Surrogate-model predictions.

ML-r²SCAN+rVV10 run on C12H20N12Na2ZnO18 (space group P-1) finished: elastic constant C11 = 51 GPa
ML-r²SCAN+U+rVV10 run on magnesium bromide (MgBr2) (space group P-3m1) finished: highest phonon frequency ω_max = 332 cm-1
ML-r²SCAN+rVV10 run on MoZr2O7 (space group P-1) finished: V/N = 12.7 A^3/atom
ML-GW (G0W0@r²SCAN) run on YNbCo2Sb2 (space group Pmn21) finished: estimated E_g^SOC = 1.05 eV
ML-DFT (r2SCAN) run on SrTa5InGe3Au (space group I-4m2) finished: imaginary dielectric function ε_2 (interband only) at 1 eV = 26.4
ML-DFT (r2SCAN) run on Pt3Eu2Y (space group P4/mmm) finished: imaginary dielectric function ε_2 (interband only) at 1.5 eV = 15.5
ML-r²SCAN+rVV10 run on Ga2BaTe2Se2 (space group Cccm) finished: elastic constant C33 = 46 GPa
ML-hybrid DFT (HSE06) run on Ga6Na4Si3Te17 (space group C222), Ta atom occupying a Te lattice site (Ta_Te) (remark: further charges may be stable) finished: (0/-) defect level below the bottom of the conduction band = 0.55 eV